According to ML-r²SCAN+rVV10, Cmm2 V2MoO8(010) on I-42d MgSiAs2(100) has an interfacial dipole energy of 1.51 eV.
At the ML-r²SCAN+rVV10 level, P6/mmm SrPd5(10-10) on Pnma GeS(001) shows an interfacial dipole energy of 0.56 eV.
According to ML-r²SCAN+rVV10, NaN3(01-12) covered by CaMg2Bi2(0001) has an interfacial dipole energy of 1.33 eV.
According to ML-r²SCAN+rVV10, AlInP2(100) [zincblende (110)] covered by cubic CdSe(111)A, lattice match 4 has an interfacial dipole energy of -0.46 eV.